ML estimates for known or invented materials (not calculations)

crystal  symmetry  theory  predicted energy gap [eV]
Mn4ZnSe5  P21  ML-r2SCAN  2.04
CaF4Ge  P21  ML-r2SCAN+rVV10  4.60
As4IrZn3  P63/mmc  ML-r2SCAN+rVV10  0.00
La2Rh3  Immm  ML-r2SCAN  0.00
Bi2RhTi6  P-62m  ML-r2SCAN  0.00
Co2PdSc6  Immm  ML-r2SCAN  0.00
NaLiTa6N10  P-3m1  ML-r2SCAN  0.00
HgS4Y2  I-4m2  ML-r2SCAN+rVV10  0.97
Mg2O5Te  C2/m  ML-r2SCAN+rVV10  2.72
AgPt3Ti2  Pmmm  ML-r2SCAN  0.00
O6TcTi2  P2/m  ML-r2SCAN  1.02
NaCaBaCl3F2  Cm  ML-r2SCAN  6.04